Neither calculated nor measured, every value below is a machine-learned model's estimate of what the named method would find. Some random noise has been added.

Our ML-estimated hybrid DFT (HSE06) estimate of the trapping energy (energy released when the neutral cluster binds one more neutral interstitial) for an extra ruthenium atom between lattice sites trapped by the vacancy-centred SnV cluster in Si is 3.2 eV.
ML-estimated r2SCAN+rVV10 predicts the relaxed work of separation for Pt(111)/MgAl₂O₄(001) with carbon at an areal density of 6.9 nm^-2 between film and substrate (remark: this method failed a lab check: a work of adhesion's change between two substrates) to be 0.46 J m⁻².
Note that the ML-estimated hybrid DFT (HSE06) binding energy of the complex (neutral defects, positive means attraction) for a pair made of substitutional Fe and substitutional Ti in Si is about 1.25 eV.
The ML-estimated hybrid DFT (HSE06) prediction for the binding energy E_b for neutral defects (positive means attraction) of a Sb–Cr defect pair (Sb_Ge–Cr_Ge) in α-Ge is 1.8 eV.
The ML-estimated hybrid DFT (HSE06) result for the binding energy (positive if they attract) (between neutral defects) of Hf on Si's site next to interstitial Sc in diamond cubic Si (Fd-3m) is about 0.99 eV.
ML-estimated hybrid DFT (HSE06) association energy (positive if bound) for neutral pair from neutral constituents for the Ni_i-Va_Si associate in zinc-blende Si0.5Ge0.5 (an ordered alloy): 3.3 eV.
The predicted bulk-to-interface transfer energy (dopant energy at the best interface site minus that in the semiconductor) for a substitutional selenium atom at an interface site in the Zn/Si(111) stack (remark: an idealized interface), using ML-estimated DFT (r2SCAN), is -2.5 eV.
ML-estimated r2SCAN+rVV10 | Al₃Sc(111) deposited over 0.75 ML of silicon on Ta₂C(01-11) (remark: this method has passed no lab check, and failed one on pairs that react) | relaxed film-substrate work of separation | 2.15 J m⁻²
In ML-estimated DFT (r2SCAN), the segregation energy (negative when the best interface site is more stable than a site inside the semiconductor) associated with the Zn_Si substitutional defect placed at the Pd-on-Si(110) interface (remark: an idealized interface) is -2.3 eV.
The value we adopt for the ML-estimated DFT (r2SCAN) interface segregation energy of substitutional boron on the Ge site at the interface of Gd₃Si₅ on Ge(110) (remark: an idealized interface) is about -1.71 eV.
If ML-estimated hybrid DFT (HSE06) is used for a substitutional Ta impurity at the Si site paired with a Li interstitial in 3C-SiC (F-43m, no. 216), the resulting binding energy (positive if they attract) (between neutral defects) is about 0.7 eV.
For Ni(111) in contact with Hf-terminated SrHfO₃(101) across an interface containing a sheet density of 1.4e15 silicon atoms per cm² (remark: not checked against measurements), the ML-estimated DFT (r2SCAN) relaxed film-substrate work of separation is 0.6 J m⁻².
With exchange and correlation described by ML-estimated DFT (r2SCAN), the work of adhesion (energy per area to part the interface into relaxed surfaces, leaving the impurity where the energy is lower) for the W(110)/Nb₂C(0001) junction incorporating chlorine at a coverage of 3/4 ML (remark: not checked against measurements) is 0.1 J m⁻².
For Rh(111) deposited over an amount of carbon equivalent to 1/2 ML on β-gallia-type Ga₂O₃(010) (remark: not checked against measurements), the relaxed interfacial work of separation expected from ML-estimated DFT (r2SCAN) is about 1.5 J m⁻².
For a complex of vanadium incorporated on the germanium sublattice and a zirconium interstitial defect in zinc-blende SiGe (modeled as an ordered alloy), we find the ML-estimated hybrid DFT (HSE06) binding energy (positive if they attract) (between neutral defects) to be about 1.91 eV.
Method: ML-estimated DFT (r2SCAN); property: segregation energy; structure: one nickel atom in an interstitial position at the Si(111) face beneath a layer of Hf₅Ge₃ (remark: an idealized interface); value: about -1.14 eV.
For a system consisting of Au(111) deposited over boron at an areal density of 11.4 nm^-2 on V-terminated SrVO₃(001) (remark: not checked against measurements), the ML-estimated DFT (r2SCAN) film-substrate work of separation (including relaxation, with the impurity remaining on the surface where it is more stable) is about 1.5 J m⁻².
Going by ML-estimated DFT (r2SCAN), the interface segregation energy for one germanium atom in place of a host Si atom in the interfacial region of Lu/Si(110) (remark: an idealized interface) should be -0.1 eV.
